Estimated by a model fitted to DFT

ML-HSE06 run on germanium, P_Ge-Cu_i pair (remark: shallow levels aren't counted) finished: ε(+2/0) above the valence band maximum = 0.53 eV
ML-estimated HSE06 run on zinc-blende BN, Hf substituting for B next to a Na atom at an interstitial site (remark: shallow levels aren't counted) finished: (+2/+1) level measured from the valence band maximum = 3.83 eV
ML-estimated HSE06 run on wurtzite AlN [P63mc], O replacing a N atom beside I on the N site (remark: shallow levels aren't counted) finished: ε(+3/+1) above the valence band maximum = 3.64 eV
surrogate HSE06 run on anatase TiO2, extra Ni atom between lattice sites as a nearest neighbour of the Li-on-Ti substitution (remark: shallow levels aren't counted) finished: energy of the -2/-3 transition above the valence band top = 3.58 eV
surrogate HSE06 run on Cu2O [Pn-3m], Cu at an O site next to a Co interstitial (remark: shallow levels aren't counted) finished: thermodynamic +3/+2 level above the valence band = 0.05 eV
estimated HSE06 run on diamond, N substituting for C paired with a Li interstitial (remark: shallow levels aren't counted) finished: +1/0 level, VBM-referenced = 2.31 eV
surrogate HSE06 run on zircon, ZrSiO4, Li on Zr's site next to Na on Zr's site (remark: shallow levels aren't counted) finished: ε(-4/-6) − E_V = 2.71 eV
ML-estimated HSE06 run on o-HfO2 [Pca21], W on the Hf sublattice as a nearest neighbour of Ti substituting for Hf (remark: shallow levels aren't counted) finished: energy of the +1/0 transition above the valence band top = 3.49 eV
ML-estimated HSE06 run on HfZrO4 [Pc], Ga_Zr-Li_Zr pair, an ordered alloy (remark: shallow levels aren't counted) finished: 0/-1 level relative to the VBM = 1.11 eV
ML-HSE06 run on wurtzite ZnO, complex of carbon replacing an oxygen atom and substitutional potassium on the zinc sublattice (remark: shallow levels aren't counted) finished: ε(0/-1) above the valence band maximum = 2.14 eV
ML-estimated HSE06 hybrid DFT run on beta-Ga2O3 [C2/m], Na on Ga's site next to interstitial vanadium (V, which isn't a vacancy) (remark: shallow levels aren't counted) finished: transition level above valence band (+2/+1) = 0.63 eV
estimated HSE06 run on 4H-SiC [P63mc], S_Si-S_Si pair (remark: shallow levels aren't counted) finished: +4/+3 thermodynamic level (from VBM) = 0.56 eV
ML-estimated HSE06 run on α-quartz SiO2 [P3221], substitutional N on the O sublattice next to a V_Si vacancy (remark: shallow levels aren't counted) finished: ε(-1/-3) referenced to the valence band edge = 5.39 eV
surrogate HSE06 run on fluorite CeO2, Ca on Ce's site next to Mg on Ce's site (remark: shallow levels aren't counted) finished: transition level above valence band (-2/-4) = 1.56 eV
ML-predicted HSE06 run on crystalline InGaZnO4, with Ga and Zn ordered in rows, 1NN complex of the Fe_Ga substitutional defect with an interstitial Zn atom (remark: shallow levels aren't counted) finished: thermodynamic charge transition level (+3/+2) from the valence band = 0.15 eV
estimated HSE06 run on c-In2O3, first-neighbour pair formed by Br at a site normally held by O and Mg at a site normally held by In (remark: shallow levels aren't counted) finished: position of the +3/+2 level above the VBM = 0.36 eV
ML-estimated HSE06 run on α-SnO, Cu_Sn-N_i pair (remark: shallow levels aren't counted) finished: ε(+1/0) above the valence band maximum = 0.13 eV
estimated HSE06 run on zinc-blende SiGe, H_Si-Mn_i complex, an ordered alloy (remark: shallow levels aren't counted) finished: 0/-1 charge-state transition energy above the VBM = 0.48 eV
ML-HSE06 run on HfSiO4 [I41/amd], first-neighbour pair formed by the S-on-O substitution and Y on the Hf sublattice (remark: shallow levels aren't counted) finished: E(+3/+1) − E_VBM = 1.22 eV
surrogate HSE06 run on β-Si3N4 [P63/m], Y in place of one Si atom beside C at a N site (remark: shallow levels aren't counted) finished: -1/-2 ionization level above the VBM = 3.13 eV
surrogate HSE06 run on zinc-blende InP, complex of one N atom in place of a host P atom and a single Cl atom replacing P at nearest-neighbour separation (remark: shallow levels aren't counted) finished: ε(+2/+1) above the valence band maximum = 1.06 eV
ML-estimated HSE06 run on bixbyite Sc2O3, N at an O site beside In in place of one Sc atom (remark: shallow levels aren't counted) finished: position of the +4/+2 level above the VBM = 1.27 eV
ML-HSE06 run on wurtzite GaN, Co_i interstitial beside a Se atom occupying a N site (remark: shallow levels aren't counted) finished: position of the +3/+2 level above the VBM = 0.75 eV
surrogate HSE06 run on hexagonal La2O3, complex of substitutional Mg on the La sublattice and a missing O atom (remark: shallow levels aren't counted) finished: +1/0 level, VBM-referenced = 4.07 eV